AgBiP₂S₆ (P1̄), N atom occupying a S lattice site, in the growth that favours it most / ML-r2SCAN+rVV10 with HSE06 band edges (remark: further charges may be stable) / formation energy with the Fermi level at midgap: 1.90 eV
Al₇HN₇NaO (C2/m), F atom occupying an O lattice site, in the growth that favours it most / ML-r2SCAN with HSE06 band edges (remark: further charges may be stable) / formation energy with the Fermi level at midgap: 0.94 eV
As₂Mg₂Sr (P3̄m1), Hg atom occupying a Mg lattice site, in the growth that favours it most / ML-r2SCAN with HSE06 band edges (remark: further charges may be stable) / formation energy with the Fermi level at midgap: 0.28 eV
Nd₂O₉Tb₄ (C2/m), Rh atom occupying a Nd lattice site / an ML model of the study of a defect (r2SCAN, against HSE06's band edges) (remark: further charges may be stable) / mid-gap defect formation energy in the most favourable chemical-potential limit: 1.97 eV
La₆O₁₂W (R3̄), Cl atom occupying an O lattice site, in the growth that favours it most / ML-r2SCAN with HSE06 band edges (remark: further charges may be stable) / formation energy with the Fermi level at midgap: 0.81 eV
AsCuGa₂Se₂ (I4̄m2), interstitial H atom, in the growth that favours it most / ML-r2SCAN with HSE06 band edges (remark: further charges may be stable) / formation energy with the Fermi level at midgap: 1.70 eV
Rb₂Te (Fm3̄m), Se atom occupying a Te lattice site, in the growth that favours it most / ML-r2SCAN+rVV10 with HSE06 band edges (remark: further charges may be stable) / formation energy with the Fermi level at midgap: 0.02 eV
Sr3SnS4 (I-43m), Te on S's site / an ML model of the study of a defect (r2SCAN, against HSE06's band edges, with one trapped carrier's self-interaction removed) (remark: further charges may be stable) / mid-gap defect formation energy in the most favourable chemical-potential limit: 0.47 eV